Surrogate-model predictions

compound	symmetry	case	functional	remark	result
m-HfO2	-	Se_O-Sr_Hf complex	ML-HSE06	shallow levels aren't counted	+2/0 transition level relative to the CBM (downward) 3.82 eV
h-BN	P63/mmc	N on the B sublattice with a single Sn atom replacing B as its nearest neighbour	estimated HSE06	-	binding energy (positive if they attract) (N_B(0) + Sn_B(0) → N_B–Sn_B(0)) 1.36 eV